Estimates, from a fitted model

Columns: ML-estimated shear modulus G [GPa]; ML-estimated Young's modulus [gigapascals]
Zr0.8Ni0.2C0.94 138 337
V4Ni3S13 33.9 86
Na2P2Ge 15.4 39.6
ordered Ta0.5Nb0.5BO4 154 388
Zr0.1K0.9 1.43 3.57
Pd2O 35.1 94
TmCrPd 38.3 103
MnS3 30.4 75
Rb0.25K0.75Br 7.3 18.5
V2BS 127 309
Zr0.67Te0.04Se1.96 22.0 54
Si2Ru (P6422) 117 280
Cd0.8Sr0.2As2O6 60 157
LiO0.01F0.99 50 120
Zn3In4 18.6 52
Cu2Ga0.04Ge0.96Se3 22.1 56